Estimated by a model fitted to DFT

Crystal & Space group & System & Method & Remark & Result \\
\hline
w-AlN & - & H interstitial defect adjacent to Sb at the Al position & ML-predicted HSE06 & - & binding energy (positive if they attract) (Fermi level at mid-gap) 1.12 eV \\
alpha-quartz SiO$_{2}$ & - & Sn at the Si position adjacent to Ga at the O position & ML-estimated HSE06 & - & binding energy (positive if they attract) (Ga_O(-1) + Sn_Si(-1) → Ga_O–Sn_Si(-2)) -0.3 eV \\
beta-Ga$_{2}$O$_{3}$ & No. 12 & Li interstitial defect adjacent to P at the O position & surrogate HSE06 & - & binding energy (positive if they attract) (between neutral defects) 2.14 eV \\
β-SiC & - & N at the C position adjacent to Ag at the Si position & surrogate HSE06 & shallow levels aren't counted & transition level above valence band (-1/-2) 1.61 eV \\
HfSiO4 & I41/amd & La on Si's site next to Sr on Si's site & ML-predicted HSE06 & shallow levels aren't counted & transition level above valence band (-2/-3) 2.8 eV \\
monoclinic ZrO$_{2}$ & - & Ca at the Zr position adjacent to Be at the Zr position & ML-predicted HSE06 & - & binding energy (positive if they attract) (between neutral defects) 1.54 eV \\
zinc-blende GaAs & - & Ta at the Ga position adjacent to S at the As position & ML-HSE06 & - & binding energy (positive if they attract) (between neutral defects) 0.38 eV \\
Ge & Fd-3m & P migration by the interstitial mechanism, diamond-cubic, charge -1 & surrogate r2SCAN & - & migration barrier 0.66 eV \\
α-GaN & - & Ca at the Ga position adjacent to C at the N position & ML-predicted HSE06 & - & binding energy (positive if they attract) (C_N(0) + Ca_Ga(0) → C_N–Ca_Ga(0)) 0.76 eV \\
rock-salt MgO & No. 225 & diffusion of interstitial P, net charge +5 & ML-predicted r2SCAN & - & migration barrier 3.23 eV \\
diamond cubic Si & - & Na interstitial defect adjacent to substitutional Bi & ML-estimated HSE06 & - & binding energy (positive if they attract) (Bi_Si(+1) + Na_i(+1) → Bi_Si–Na_i(+2)) -0.34 eV \\
zinc-blende AlAs & F-43m & P on As's site next to a vacancy of As & ML-predicted HSE06 & - & binding energy (positive if they attract) (between neutral defects) 0.24 eV \\
baddeleyite-type HfO$_{2}$ & - & Ti at the Hf position adjacent to I at the O position & surrogate HSE06 & shallow levels aren't counted & transition level above valence band (-2/-3) 5.68 eV \\
GeO2 & P42/mnm & Pd migration by the interstitial mechanism, rutile, charge 0 & estimated r2SCAN & - & migration barrier 0.43 eV \\
beta-Si$_{3}$N$_{4}$ & No. 176 & N monovacancy adjacent to Sc at the Si position & ML-predicted HSE06 & shallow levels aren't counted & transition level above valence band (-1/-2) 3.85 eV \\
2H-WS$_{2}$ & No. 194 & La at the W position adjacent to As at the W position & estimated HSE06 & - & binding energy (positive if they attract) (As_W(-1) + La_W(-2) → As_W–La_W(-3)) -0.57 eV \\
h-BN & P63/mmc & C on B's site next to Mn on B's site & ML-estimated HSE06 & - & binding energy (positive if they attract) (C_B(-1) + Mn_B(-1) → C_B–Mn_B(-2)) 0.8 eV \\
2H-WSe$_{2}$ & - & Si at the W position adjacent to Sc at the W position & estimated HSE06 & shallow levels aren't counted & transition level above valence band (0/-1) 0.38 eV \\
C & Fd-3m & interstitial C next to interstitial Li & ML-predicted HSE06 & - & binding energy (positive if they attract) (between neutral defects) 4.58 eV \\
CaF$_{2}$ & No. 225 & Ta at the Ca position adjacent to C at the F position & ML-estimated HSE06 & - & binding energy (positive if they attract) (between neutral defects) 5.65 eV \\
c-In$_{2}$O$_{3}$ & - & Re at the In position adjacent to Ca at the In position & estimated HSE06 & - & binding energy (positive if they attract) (Ca_In(-1) + Re_In(+3) → Ca_In–Re_In(+2)) 1.33 eV \\
Y3Al5O12 & Ia-3d & C migration by the interstitial mechanism, garnet, charge 0 & ML-estimated HSE06 & - & migration barrier 1.57 eV \\
zinc-blende InP & - & Li at the In position adjacent to C at the P position & surrogate HSE06 & - & binding energy (positive if they attract) (between neutral defects) 0.72 eV \\
SiGe & F-43m & Cd migration by the interstitial mechanism, ordered zinc-blende, charge +2 & ML-r2SCAN & - & migration barrier 0.56 eV \\
sphalerite-type CdTe & - & Y at the Cd position adjacent to P at the Te position & estimated HSE06 & - & binding energy (positive if they attract) (P_Te(-1) + Y_Cd(+1) → P_Te–Y_Cd(0)) 0.57 eV \\
cubic BAs & - & Si at the B position adjacent to Cd at the B position & surrogate HSE06 & shallow levels aren't counted & transition level above valence band (+1/0) 0.14 eV \\
InGaZnO$_{4}$ & No. 10 & Sr at the Ga position adjacent to Sb at the In position, long-range-ordered alloy & ML-estimated HSE06 & shallow levels aren't counted & transition level above valence band (+2/+1) 0.22 eV \\
rutile SnO2 & P42/mnm & Y on Sn's site next to interstitial Cr & ML-HSE06 & - & binding energy (positive if they attract) (Y_Sn(0) + Cr_i(+3) → Y_Sn–Cr_i(+3)) 1.08 eV \\
cubic Sc$_{2}$O$_{3}$ & - & O monovacancy adjacent to C at the Sc position & estimated HSE06 & - & binding energy (positive if they attract) (C_Sc(-1) + v_O(0) → C_Sc–v_O(-1)) 1.75 eV \\
wurtzite BeO & - & Si at the O position adjacent to Mg at the Be position & estimated HSE06 & shallow levels aren't counted & transition level above valence band (+1/0) 3.56 eV \\
ZnTe & F-43m & F on Te's site next to Si on Te's site & ML-HSE06 & shallow levels aren't counted & transition level above valence band (+1/-1) 0.43 eV \\
wurtzite ZnO & No. 186 & Mg at the Zn position adjacent to As at the Zn position & ML-predicted HSE06 & - & binding energy (positive if they attract) (As_Zn(+3) + Mg_Zn(0) → As_Zn–Mg_Zn(+3)) -0.04 eV \\